# Properties predicted by machine learning for materials that may not exist (not first-principles results)

Formula; Functional; Remark; Ideal work of separation [J/m2]
BL VOCl2; ML-r2SCAN+rVV10; this method failed a lab check; 0.215
BL Pb3As2Se6; ML-r2SCAN+rVV10; this method failed a lab check; 0.333